formula	space group	case	functional	result
Al2O2CN2	P-3m1	at 300 K	ML-r²SCAN	volumetric specific heat at constant volume 2.58 MJ/(m³ K)
Na7In3Se8	P-1	-	ML-r2SCAN+rVV10	formation energy per atom including spin-orbit coupling -1.07 eV per atom
ZrTaSi	P222	-	ML-r²SCAN	volume-normalised absorption cross-section of a small spherical particle in water over 400–700 nm 13.2 μm²/μm³
Mn4Ti2Ta3Sr9O27	P-3m1	-	ML-r2SCAN+U	N(E_F) 0.0364 per eV per atom